# Learned estimates of DFT results for possibly hypothetical materials (not first-principles results)

Ca3Te14 in P21/c, Se on Te's site / ML-r2SCAN with HSE06 band edges (remark: further charges may be stable) / charge-state transition level (0/-1) referenced to the VBM: 1.02 eV
Mg3Al2Si3O12 in Ia-3d, Au on Mg's site / ML-r2SCAN with HSE06 band edges (remark: further charges may be stable) / charge-state transition level (0/-1) referenced to the VBM: 3.77 eV
K4CoIr3S8 in R-3m, F on S's site / ML-DD-RSH-CAM (remark: further charges may be stable) / charge-state transition level (0/-1) referenced to the VBM: 1.73 eV
MoTe2 in P63/mmc, Mo on Te's site / ML-r2SCAN+rVV10 with HSE06 band edges (remark: further charges may be stable) / charge-state transition level (0/-1) referenced to the VBM: 0.68 eV
ZnInGaO4 in Cmcm, Mg on Ga's site / ML-r2SCAN with HSE06 band edges (remark: further charges may be stable) / charge-state transition level (0/-1) referenced to the VBM: 1.14 eV
ZnGeAs2 in I-42d, Mo on As's site / ML-r2SCAN with HSE06 band edges (remark: further charges may be stable) / charge-state transition level (0/-1) referenced to the VBM: 0.55 eV
GaS in P-6m2, Sb on S's site / ML-DFT-HSE06 (remark: further charges may be stable) / charge-state transition level (0/-1) referenced to the VBM: 0.61 eV
MgGe₂O₅ in No. 2, substitutional N impurity at the O site (N_O) / ML-r2SCAN with HSE06 band edges (remark: further charges may be stable) / charge-state transition level (0/-1) referenced to the VBM: 2.37 eV
YBi₂O₄Br in No. 123, substitutional Se impurity at the Br site (Se_Br) / ML-DFT-HSE06 (remark: further charges may be stable) / charge-state transition level (0/-1) referenced to the VBM: 1.05 eV
sulvanite-type Cu₃TaTe₄, substitutional Ti impurity at the Ta site (Ti_Ta) / ML-r2SCAN+rVV10 with HSE06 band edges (remark: further charges may be stable) / charge-state transition level (0/-1) referenced to the VBM: 0.10 eV
Sr₇Zr(BO₃)₆ in No. 148, substitutional Li impurity at the Sr site (Li_Sr) / ML-DFT-HSE06 (remark: further charges may be stable) / charge-state transition level (0/-1) referenced to the VBM: 0.94 eV
SrCaSn in No. 129, substitutional O impurity at the Sr site (O_Sr) / ML-r2SCAN with HSE06 band edges (remark: further charges may be stable) / charge-state transition level (0/-1) referenced to the VBM: 0.22 eV
In₇AlP₈ in No. 216, substitutional Zn impurity at the In site (Zn_In) / ML-DFT-HSE06 (remark: further charges may be stable) / charge-state transition level (0/-1) referenced to the VBM: 0.05 eV
BaAl₄O₇ in No. 62, substitutional Be impurity at the Al site (Be_Al) / ML-DFT-HSE06 (remark: further charges may be stable) / charge-state transition level (0/-1) referenced to the VBM: 1.19 eV
Na₂GeTi₂O₇ in No. 2, substitutional Al impurity at the Ti site (Al_Ti) / ML-r2SCAN with HSE06 band edges (remark: further charges may be stable) / charge-state transition level (0/-1) referenced to the VBM: 1.49 eV
Ba₂Ca(BS₃)₂ in No. 12, substitutional Si impurity at the B site (Si_B) / ML-r2SCAN with HSE06 band edges (remark: further charges may be stable) / charge-state transition level (0/-1) referenced to the VBM: 2.12 eV
SrBr₂·2H₂O in No. 15, substitutional N impurity at the O site (N_O) / ML-DFT-HSE06 (remark: further charges may be stable) / charge-state transition level (0/-1) referenced to the VBM: 2.34 eV
MgV₂Rh₃Sb₃ in No. 9, vacancy on the Sb sublattice (v_Sb) / ML-r2SCAN with HSE06 band edges (remark: further charges may be stable) / charge-state transition level (0/-1) referenced to the VBM: 0.52 eV
zinc sulfide in P6₄22, rhenium dopant on a sulfur site / ML-DFT-HSE06 (remark: further charges may be stable) / charge-state transition level (0/-1) referenced to the VBM: 1.61 eV
Li₆Zn₁₃O₁₆ in No. 218, substitutional Sn impurity at the Zn site (Sn_Zn) / ML-DFT-HSE06 (remark: further charges may be stable) / charge-state transition level (0/-1) referenced to the VBM: 3.47 eV
Bi4Ge3O12 in I-43d, Sn on Bi's site / ML-r2SCAN with HSE06 band edges (remark: further charges may be stable) / charge-state transition level (0/-1) referenced to the VBM: 2.30 eV
V₂O₃(SeO₃)₂ in No. 14, substitutional Ce impurity at the vanadium site (Ce_V) / ML-r2SCAN+rVV10 with HSE06 band edges (remark: further charges may be stable) / charge-state transition level (0/-1) referenced to the VBM: 1.44 eV
LiBaAs in P-6m2, Cs on Ba's site / ML-DFT-HSE06 (remark: further charges may be stable) / charge-state transition level (0/-1) referenced to the VBM: 0.03 eV
Au₂SiSe₃ in No. 14, substitutional Al impurity at the Si site (Al_Si) / ML-r2SCAN+rVV10 with HSE06 band edges (remark: further charges may be stable) / charge-state transition level (0/-1) referenced to the VBM: 0.21 eV